Machine-learned estimates follow: all values approximate what the named method would give, and none is a calculation or measurement. Some random noise has been added.

Here the complex binding energy (sum of the two neutral formation energies minus that of the neutral pair) for BAs (F-43m) with interstitial Cu sitting right next to Nb at a site normally held by B is given by ML-HSE06 as 2.4 eV.
For the CuGa2/Ge(111) interface with the Zn_Ge substitutional defect (remark: an idealized interface), the ML-r2SCAN bulk-to-interface segregation energy is about -0.2 eV.
Within ML-r2SCAN, the dopant segregation energy for an interstitial Cl atom at the buried interface of NbO-covered Si(111) (remark: an idealized interface) comes to about -3.9 eV.
The work of separation after relaxation that ML-r2SCAN assigns to W(110) bonded to polar orthorhombic hafnia-type ZrO2(110) with a sheet density of 1.0e15 N atoms per cm² in between (remark: not checked against measurements) is 1.0 J/m2.
As for the Ru_Si substitutional defect and Nb occupying one Si site on neighbouring sites in silicon, the neutral-state binding energy with ML-HSE06 comes out at about 2.23 eV.
Turning to the nearest-neighbour configuration of Se occupying one P site and Pd substituting for Ga in GaP (F-43m), the ML-HSE06 pair binding energy (neutral charge states, negative if unbound) amounts to 1.0 eV.
System: N on a host lattice site at the interface of Si(111) with an overlayer of VGe2 (remark: an idealized interface); functional: ML-r2SCAN; bulk-to-interface segregation energy: -2.2 eV.
Q: What is the ML-HSE06 binding energy for one Hf atom in an interstitial position immediately neighbouring substitutional Ba in silicon (remark: all defects neutral)? A: 2.5 eV.
For a system consisting of the Al3Sc(111)/SiC(11-20) (4H structure) interface after the addition of 1/3 ML of Cr (remark: not checked against measurements), the ML-r2SCAN relaxed separation work (lower of the values for leaving the impurity on the film or on the substrate) is about 2.5 J/m².
Method: ML-HSE06; property: pair binding energy (neutral charge states, negative if unbound); structure: the nearest-neighbour pair of one F atom in place of a host Sb atom and one B atom in an interstitial position in zinc-blende GaSb; value: 3.54 eV.
Our ML-HSE06 estimate of the complex binding energy (sum of the two neutral formation energies minus that of the neutral pair) for a single S interstitial as a nearest neighbour of Sn on the Si sublattice in SiGe, ordered as zinc blende (the real alloy is random) is 0.4 eV.
ML-r2SCAN predicts the segregation energy per dopant atom for interstitial Nb where HfSi meets SiGe(110) (remark: an idealized interface) to be about -2.59 eV.
For a system consisting of substitutional Mg placed at the WB-on-Si(001) interface (remark: an idealized interface), the ML-r2SCAN solute segregation energy (energy with the dopant at its preferred interface site less that with it in the semiconductor) is -3.9 eV.
In this work, the defect binding energy (pair and separate parts all uncharged, positive means bound) for the nearest-neighbour pair of Cu on the Al sublattice and La substituting for Al in θ-Al2O3 at the ML-HSE06 level is 0.75 eV.
With the ML-r2SCAN functional, the relaxed separation work for a film of Pt(001) on LiCl(001) (rock salt structure) with a sheet density of 4.8e14 C atoms per cm² at the interface (remark: not checked against measurements) works out to about 0.1 J/m².
Entry for an extra Ni atom between lattice sites and Ca substituting for Si in adjacent positions in the silicon lattice: ML-HSE06 association energy (energy released on pairing, with all species neutral) = 1.99 eV.
For one Ta atom in an interstitial position in the first coordination shell of the Se-on-O substitution in ZrO2 (P21/c), we find the ML-HSE06 binding energy (energy released when two neutral defects form a neutral pair) to be 0.11 eV.
The table lists the ML-r2SCAN relaxed separation energy per unit area for the TiN(001)/CrB-type VB(111) junction incorporating a sheet density of 8.6e14 Zr atoms per cm² (remark: not checked against measurements) as about 2.00 J/m².
